| Formula | Method | Remark | Estimated Tauc gap [eV] |
|---|---|---|---|
| Al<sub>0.85</sub>Ti<sub>0.15</sub>O<sub>1.575</sub> glass | ML-r2SCAN with HSE06's shift | a learned potential made the glass; this method failed a lab check | 4.34 |
| Al<sub>0.56</sub>Ta<sub>0.44</sub>O<sub>1.94</sub> glass | ML-r2SCAN with HSE06's shift | a learned potential made the glass; this method failed a lab check | 4.92 |
| Ge<sub>0.04</sub>P<sub>0.11</sub>S<sub>0.85</sub> glass | ML-r2SCAN with HSE06's shift | a learned potential made the glass; this method failed a lab check | 2.53 |
| Ge<sub>0.31</sub>Si<sub>0.45</sub>Se<sub>0.24</sub> glass | ML-r2SCAN with HSE06's shift | a learned potential made the glass; this method failed a lab check | 1.02 |
| Al<sub>0.36</sub>B<sub>0.27</sub>Hf<sub>0.22</sub>Nb<sub>0.15</sub>O<sub>1.76</sub> glass | ML-r2SCAN with HSE06's shift | a learned potential made the glass; this method failed a lab check | 4.50 |
| Si<sub>0.15</sub>Te<sub>0.85</sub> glass | ML-r2SCAN with HSE06's shift | a learned potential made the glass; this method failed a lab check | 0.71 |
| amorphous Pb14Se45S41 | ML-r2SCAN with HSE06's shift | a learned potential made the glass; this method failed a lab check | 1.30 |
| amorphous Zr48Co40Ge12 oxide | ML-r2SCAN with HSE06's shift | a learned potential made the glass; this method failed a lab check | 4.29 |
| Ge<sub>0.3</sub>Te<sub>0.37</sub>Se<sub>0.33</sub> glass | ML-r2SCAN with HSE06's shift | a learned potential made the glass; this method failed a lab check | 0.87 |
| amorphous Ti59Si36Ta5 oxide | ML-r2SCAN with HSE06's shift | a learned potential made the glass; this method failed a lab check | 4.34 |
| amorphous B44Hf39Y17 oxynitride with 20% N | ML-r2SCAN with HSE06's shift | a learned potential made the glass; this method failed a lab check | 4.45 |
| Hf<sub>0.66</sub>Ga<sub>0.2</sub>Si<sub>0.14</sub>O<sub>1.9</sub> glass | ML-r2SCAN with HSE06's shift | a learned potential made the glass; this method failed a lab check | 5.47 |
| Ti<sub>0.15</sub>As<sub>0.16</sub>Te<sub>0.69</sub> glass | ML-r2SCAN with HSE06's shift | a learned potential made the glass; this method failed a lab check | 0.78 |
| amorphous Ta54Hf36B10 oxide | ML-r2SCAN with HSE06's shift | a learned potential made the glass; this method failed a lab check | 4.82 |
| As<sub>0.51</sub>Sb<sub>0.07</sub>Te<sub>0.3</sub>Se<sub>0.12</sub> glass | ML-r2SCAN with HSE06's shift | a learned potential made the glass; this method failed a lab check | 0.75 |
| Ag<sub>0.32</sub>Ga<sub>0.24</sub>Se<sub>0.44</sub> glass | ML-r2SCAN with HSE06's shift | a learned potential made the glass; this method failed a lab check | 1.26 |
| Ta<sub>0.67</sub>Si<sub>0.26</sub>Bi<sub>0.07</sub>O<sub>2.3</sub> glass | ML-r2SCAN with HSE06's shift | a learned potential made the glass; this method failed a lab check | 4.76 |
| Ta<sub>0.84</sub>Pb<sub>0.16</sub>O<sub>2.26</sub> glass | ML-r2SCAN with HSE06's shift | a learned potential made the glass; this method failed a lab check | 4.43 |
| non-crystalline In<sub>0.52</sub>Y<sub>0.28</sub>As<sub>0.2</sub> | ML-r2SCAN with HSE06's shift | a learned potential made the glass; this method failed a lab check | 1.45 |
| Ta<sub>0.68</sub>Zr<sub>0.24</sub>W<sub>0.08</sub>O<sub>2.42</sub> glass | ML-r2SCAN with HSE06's shift | a learned potential made the glass; this method failed a lab check | 4.45 |
| In<sub>0.8</sub>Ta<sub>0.2</sub>O<sub>1.7</sub> glass | ML-r2SCAN with HSE06's shift | a learned potential made the glass; this method failed a lab check | 2.96 |
| As<sub>0.14</sub>Sb<sub>0.46</sub>Se<sub>0.18</sub>S<sub>0.22</sub> glass | ML-r2SCAN with HSE06's shift | a learned potential made the glass; this method failed a lab check | 0.76 |
| amorphous Mg42Ni38La20 oxide | ML-r2SCAN with HSE06's shift | a learned potential made the glass; this method failed a lab check | 4.13 |
| amorphous La79Si21 oxide | ML-r2SCAN with HSE06's shift | a learned potential made the glass; this method failed a lab check | 5.33 |
| Ta<sub>0.44</sub>Zr<sub>0.43</sub>Al<sub>0.13</sub>O<sub>2.155</sub> glass | ML-r2SCAN with HSE06's shift | a learned potential made the glass; this method failed a lab check | 4.85 |
| Si<sub>0.31</sub>Se<sub>0.61</sub>S<sub>0.08</sub> glass | ML-r2SCAN with HSE06's shift | a learned potential made the glass; this method failed a lab check | 2.57 |
| ZrLaO<sub>x</sub>N<sub>y</sub> glass (Zr:La = 81:19, O:N = 49:51) | ML-r2SCAN with HSE06's shift | a learned potential made the glass; this method failed a lab check | 2.97 |
| Si<sub>0.84</sub>Zn<sub>0.11</sub>Lu<sub>0.05</sub>O<sub>1.865</sub> glass | ML-r2SCAN with HSE06's shift | a learned potential made the glass; this method failed a lab check | 5.87 |
| amorphous Pb24Te34S42 | ML-r2SCAN with HSE06's shift | a learned potential made the glass; this method failed a lab check | 0.92 |
| YTaZrO<sub>x</sub>N<sub>y</sub> glass (Y:Ta:Zr = 40:39:21, O:N = 62:38) | ML-r2SCAN with HSE06's shift | a learned potential made the glass; this method failed a lab check | 3.44 |
| Sn<sub>0.48</sub>In<sub>0.34</sub>Zr<sub>0.13</sub>Lu<sub>0.05</sub>O<sub>1.805</sub> glass | ML-r2SCAN with HSE06's shift | a learned potential made the glass; this method failed a lab check | 2.74 |
| Ba<sub>0.83</sub>Al<sub>0.17</sub>O<sub>1.085</sub> glass | ML-r2SCAN with HSE06's shift | a learned potential made the glass; this method failed a lab check | 3.81 |